Calculated results with some random noise added

[approximate HSE06] monoclinic HfO2, Si on Hf's site next to interstitial N (remark: N_i can rearrange into a lower defect): energy released by the reaction Si_Hf(0) + N_i(+2) → Si_Hf–N_i(+2) = 2.05 eV